To the reader: each result here is what a machine-learned model estimates the named functional would give, not a calculation or measurement. Some random noise has been added.

Density functional theory with ML-r2SCAN puts the minimum segregation energy (interface minus semiconductor interior, at the most favourable site) for Co at an interstitial site at the interface between CrGe and Si(111) (remark: an idealized interface) at -2.5 eV.
What does ML-r2SCAN give for the minimum segregation energy (interface minus semiconductor interior, at the most favourable site) of the B interstitial in the interfacial region of Mo3Ge/Si(111) (remark: an idealized interface)? about -2.8 eV.
The short answer is that the ML-r2SCAN dopant segregation energy for the W_i defect at the plane of contact between Yb3Ge5 and Ge(001) (remark: an idealized interface) is -2.7 eV.
For a system consisting of an interstitial B atom at the interface between HfN (rock salt) and Si(110) (remark: an idealized interface), the ML-r2SCAN interfacial segregation energy (energy at the preferred interface site, taking the semiconductor interior as zero) is -3.5 eV.
For the segregation energy (minimum dopant energy over interface sites minus its energy within the semiconductor) for an interface between amorphous Ga2O3 and Si3Ge(001) containing an interstitial Cl atom (remark: an idealized interface; a learned potential made the glass), the ML-r2SCAN value is about -2.4 eV.
The short answer is that the ML-r2SCAN segregation energy (energy change on moving the dopant from inside the semiconductor to its most stable interface site) for one Ru atom in an interstitial position sitting between the IrSi film and the Si(110) surface (remark: an idealized interface) is about -2.2 eV.
According to ML-r2SCAN, the segregation energy (best interface site versus semiconductor bulk, negative values favour pile-up) for the Co interstitial located at the Si(111)/Pd boundary (remark: an idealized interface) equals -1.8 eV.
The ML-r2SCAN number for the interface segregation energy (referenced to the dopant inside the semiconductor, negative if the best interface site attracts it) of the TaPd3 (relaxed from COD 1523443)/Ge(111) interface with the N_Ge substitutional defect (remark: an idealized interface) is -1.4 eV.
Result for a substitutional Bi atom at the Si(110) face beneath a layer of VGe2 (remark: an idealized interface), ML-r2SCAN level, bulk-to-interface transfer energy (dopant energy at the best interface site minus that in the semiconductor): -1.0 eV.
Entry for an interface between PdCoO2 (delafossite) and Si(111) containing one Mo atom in an interstitial position (remark: an idealized interface): ML-r2SCAN bulk-to-interface transfer energy (dopant energy at the best interface site minus that in the semiconductor) = -0.4 eV.
For a system consisting of substitutional Ga on the Si site at the interface that Si(111) forms with Pb (remark: an idealized interface), the ML-r2SCAN interface segregation energy (referenced to the dopant inside the semiconductor, negative if the best interface site attracts it) is -0.7 eV.
